| Crystal | Method | Remark | Interfacial work of separation [J/m2] |
|---|---|---|---|
| TiN(001)/rock salt-structured CaO(110) stack | ML-r2SCAN+rVV10 | this method failed a lab check | 1.27 |
| Al(001)/C-terminated tungsten carbide-structured MoC(0001) stack | ML-r2SCAN+rVV10 | this method failed a lab check | 5.36 |
| Cd(0001)/N-terminated TaN(0001) (tungsten carbide type) stack | ML-r2SCAN+rVV10 | this method failed a lab check | 1.66 |
| Bi(0001)/olivine-structured BeAl<sub>2</sub>O<sub>4</sub>(101) stack | ML-r2SCAN+rVV10 | this method failed a lab check | 0.38 |
| Al(001)/Co2Si-structured Ni<sub>2</sub>Si(210) stack | ML-r2SCAN+rVV10 | this method failed a lab check | 3.05 |
| Ca(111)/lithium niobate-structured LiNbO<sub>3</sub>(11−20) stack | ML-r2SCAN+rVV10 | this method failed a lab check | 1.96 |
| Cu<sub>3</sub>Au(111)/thortveitite-structured Sc<sub>2</sub>Si<sub>2</sub>O<sub>7</sub>(110) stack | ML-r2SCAN+rVV10 | this method failed a lab check | 0.68 |
| Ti(0001)/rutile-structured ZnF<sub>2</sub>(110) stack | ML-r2SCAN+rVV10 | this method failed a lab check | 2.42 |